compound & space group & functional & remark & result \\
\hline
Ca$_{2}$In$_{8}$CoAg & P$\bar{6}$m2, No. 187 & ML-DFT-r2SCAN & - & ΔH$_{f}$ -0.24 eV per atom \\
CaMgSi$_{2}$O$_{6}$ & R$\bar{3}$m, No. 166 & ML-DFT-r2SCAN & - & high-frequency relative permittivity 2.84 \\
Be$_{27}$TeS$_{26}$ & F$\bar{4}$3m, No. 216 & ML-DFT-r2SCAN & - & direction-averaged phonon thermal conductivity of the isotopically pure crystal at 300 K from the Boltzmann transport equation with r2SCAN 61 W m⁻¹ K⁻¹ \\
P63/mmc MnAs(10-10) on P63/mmc Ti(0001), fit 2 & - & ML-r2SCAN+rVV10 & this method failed a lab check & interface separation energy 3.26 J/m² \\